Machine-learning estimates, not calculations

formula, theory, work of separation [J/m²]
orthorhombic Ir₂Si (001) deposited on trigonal HfTe₂ (0001), ML-r2SCAN+rVV10, 0.96